Estimated by a model fitted to DFT

formula & symmetry & system & method & remark & result \\
\hline
elemental silicon-I & - & complex of a Fe interstitial and Te at a substitutional site (Fe_i–Te_Si) & surrogate HSE06 hybrid DFT & - & complex binding energy (Te_Si^{2+} + Fe_i^{0} ⇌ (Te_Si-Fe_i)^{2+}, > 0 is attractive) 0.13 eV \\
hafnium zirconate (HfZrO4) & Pc, #7 & complex of an O interstitial and P replacing Hf (O_i–P_Hf), compositionally ordered alloy & ML-estimated HSE06 hybrid DFT & shallow levels aren't counted & (+/-) CTL above the VBM 2.05 eV \\
carborundum (SiC) & P6_3mc, #186 & diffusion of the Li_Si-Vac_Si complex, 4H, q=+1 & surrogate r2SCAN meta-GGA & - & migration barrier 4.11 eV \\
ZrO2 & P21/c & Lu migration by the vacancy mechanism, monoclinic, on Zr's site, paired with a vacancy of Zr, charge -5 & ML-predicted HSE06 hybrid DFT & - & migration barrier 2.67 eV \\
monoclinic hafnium dioxide & P2_1/c, #14 & complex of a Cu interstitial and Nb replacing Hf (Cu_i–Nb_Hf) & estimated HSE06 hybrid DFT & shallow levels aren't counted & (3+/2+) CTL above the VBM 2.08 eV \\
wurtzite GaN & P63mc & Cl on N's site next to interstitial Ga & ML-predicted HSE06 hybrid DFT & shallow levels aren't counted & (5+/3+) CTL above the VBM 1.35 eV \\
alpha-quartz SiO2 & P3221 & As on Si's site next to Li on Si's site & ML-estimated HSE06 hybrid DFT & shallow levels aren't counted & (2+/+) CTL above the VBM 0.43 eV \\
rutile stannic oxide & P4_2/mnm, #136 & complex of S replacing O and Ge replacing Sn (S_O–Ge_Sn) & surrogate HSE06 hybrid DFT & - & complex binding energy (neutral pair from neutral constituents, > 0 is attractive) 0.34 eV \\
hexagonal lanthanum(III) oxide & - & complex of a Li interstitial and Be replacing La (Li_i–Be_La) & surrogate HSE06 hybrid DFT & shallow levels aren't counted & (2+/+) CTL above the VBM 0.92 eV \\
beta-trisilicon tetranitride & P6_3/m, #176 & complex of a vanadium interstitial and In replacing Si & estimated HSE06 hybrid DFT & - & complex binding energy (Fermi level at the conduction band minimum, > 0 is attractive) -0.31 eV \\
monoclinic gallia & - & complex of a Ga vacancy defect and C replacing O (Vac_Ga–C_O) & ML-HSE06 hybrid DFT & - & complex binding energy (C_O^{2+} + Vac_Ga^{3-} ⇌ (C_O-Vac_Ga)^{-}, > 0 is attractive) 3.88 eV \\
zinc blende gallium(III) phosphide & F-43m, #216 & complex of a N interstitial and a Li interstitial (N_i–Li_i) & ML-estimated HSE06 hybrid DFT & - & complex binding energy (Fermi level at the valence band maximum, > 0 is attractive) 0.03 eV \\
wurtzite AlN & P63mc & Ga on N's site next to Lu on Al's site & estimated HSE06 hybrid DFT & shallow levels aren't counted & (2+/+) CTL above the VBM 1.64 eV \\
stannous oxide (SnO) & P4/nmm, #129 & interstitial Co (Co_i) diffusion, tetragonal, q=0 & estimated r2SCAN meta-GGA & - & migration barrier 0.57 eV \\
cuprite dicopper oxide & - & complex of a F interstitial and a Cl interstitial (F_i–Cl_i) & ML-HSE06 hybrid DFT & shallow levels aren't counted & (0/-) CTL above the VBM 1.36 eV \\
zinc blende indium(III) phosphide & - & complex of Se replacing P and Ga replacing In (Se_P–Ga_In) & estimated HSE06 hybrid DFT & - & complex binding energy (Ga_In^{0} + Se_P^{+} ⇌ (Ga_In-Se_P)^{+}, > 0 is attractive) -0.01 eV \\
diamond-cubic germanium & Fd-3m, #227 & complex of a Mn interstitial and P at a substitutional site (Mn_i–P_Ge) & ML-estimated HSE06 hybrid DFT & - & complex binding energy (P_Ge^{+} + Mn_i^{+} ⇌ (P_Ge-Mn_i)^{2+}, > 0 is attractive) -0.15 eV \\
carbon (C) & Fd-3m, #227 & complex of a F interstitial and S at a substitutional site (F_i–S_C) & ML-predicted HSE06 hybrid DFT & - & complex binding energy (Fermi level at the valence band maximum, > 0 is attractive) 2.75 eV \\
magnesia (MgO) & Fm-3m, #225 & interstitial N (N_i) diffusion, rock-salt, q=0 & ML-estimated r2SCAN meta-GGA & - & migration barrier 1.21 eV \\
hafnium orthosilicate (HfSiO4) & I4_1/amd, #141 & complex of Zn replacing Hf and P replacing O (Zn_Hf–P_O) & estimated HSE06 hybrid DFT & shallow levels aren't counted & (2-/3-) CTL above the VBM 4.04 eV \\
α-quartz germanium oxide & P3_121, #152 & complex of Sb replacing Ge and Ga replacing O (Sb_Ge–Ga_O) & ML-HSE06 hybrid DFT & shallow levels aren't counted & (+/0) CTL above the VBM 2.7 eV \\
bixbyite indium sesquioxide & - & complex of Zn replacing In and Ta replacing In (Zn_In–Ta_In) & ML-HSE06 hybrid DFT & - & complex binding energy (Ta_In^{2+} + Zn_In^{0} ⇌ (Ta_In-Zn_In)^{2+}, > 0 is attractive) 0.39 eV \\
cubic Sc2O3 & Ia-3 & Nb on Sc's site next to interstitial H & ML-predicted HSE06 hybrid DFT & - & complex binding energy (Fermi level at the conduction band minimum, > 0 is attractive) 0.05 eV \\
CdTe & F-43m & Mo migration by the interstitial mechanism, zinc-blende, charge +2 & ML-predicted HSE06 hybrid DFT & - & migration barrier 0.92 eV \\